Surrogate-model predictions for real and hypothetical materials (not simulated directly).

ML-DD-r2SCANH with spin-orbit coupling run on Sr4Ta2O9 (space group P-3c1) finished: difference between the lowest direct and fundamental band gaps (E_dir − Eg) in DD-r2SCANH = 0.028 eV
ML-DD-r2SCANH with spin-orbit coupling run on trigonal PbGeI6 (space group P-3m1) finished: difference between the lowest direct and fundamental band gaps (E_dir − Eg) in DD-r2SCANH = 0.041 eV
ML-DD-r2SCANH with spin-orbit coupling run on triclinic Rb4PtSi2O7 (space group P-1) finished: difference between the lowest direct and fundamental band gaps (E_dir − Eg) in DD-r2SCANH = 0.170 eV
ML-DD-r2SCANH with spin-orbit coupling run on BaMo2O7 (space group P21/c) finished: difference between the lowest direct and fundamental band gaps (E_dir − Eg) in DD-r2SCANH = 0.026 eV
ML-DD-r2SCANH with spin-orbit coupling run on tetragonal Ag2CdZrS4 (space group I-4) finished: difference between the lowest direct and fundamental band gaps (E_dir − Eg) in DD-r2SCANH = 0.206 eV
ML-DD-r2SCANH with spin-orbit coupling run on trigonal SbSeCl (space group P3m1) finished: difference between the lowest direct and fundamental band gaps (E_dir − Eg) in DD-r2SCANH = 0.038 eV
ML-DD-r2SCANH with spin-orbit coupling run on Fr3Rb2Al2Zn4F19 (space group I4/mmm) finished: difference between the lowest direct and fundamental band gaps (E_dir − Eg) in DD-r2SCANH = 0.178 eV
ML-DD-r2SCANH with spin-orbit coupling run on trigonal ordered Cs0.5K0.5Rb0.5Li0.5Te (space group P-3m1) finished: difference between the lowest direct and fundamental band gaps (E_dir − Eg) in DD-r2SCANH = 0.007 eV
ML-DD-r2SCANH with spin-orbit coupling run on Rb2PaAgWO7 (space group P4/mmm) finished: difference between the lowest direct and fundamental band gaps (E_dir − Eg) in DD-r2SCANH = 0.183 eV
ML-DD-r2SCANH with spin-orbit coupling run on CdV2O6 (space group P-31m) finished: difference between the lowest direct and fundamental band gaps (E_dir − Eg) in DD-r2SCANH = 0.206 eV
ML-DD-r2SCANH with spin-orbit coupling run on Rb3ScAs6Se12 (space group P-3) finished: difference between the lowest direct and fundamental band gaps (E_dir − Eg) in DD-r2SCANH = 0.121 eV
ML-DD-r2SCANH with spin-orbit coupling run on triclinic Cd2Cu3Si2AgTe6S2 (space group P-1) finished: difference between the lowest direct and fundamental band gaps (E_dir − Eg) in DD-r2SCANH = 0.013 eV
ML-DD-r2SCANH run on hexagonal Sc2O2S (space group P63/mmc) finished: difference between the lowest direct and fundamental band gaps (E_dir − Eg) in DD-r2SCANH = 0.586 eV
ML-DD-r2SCANH with spin-orbit coupling run on Na3La3Zr4C2N12 (space group P21/m) finished: difference between the lowest direct and fundamental band gaps (E_dir − Eg) in DD-r2SCANH = 0.067 eV
ML-DD-r2SCANH with spin-orbit coupling run on tetragonal ordered Mg0.4Zn0.2Cd0.4Se (space group P4/mmm) finished: difference between the lowest direct and fundamental band gaps (E_dir − Eg) in DD-r2SCANH = 0.100 eV
ML-DD-r2SCANH with spin-orbit coupling run on tetragonal SrZn2BeO4 (space group I-42m) finished: difference between the lowest direct and fundamental band gaps (E_dir − Eg) in DD-r2SCANH = 0.068 eV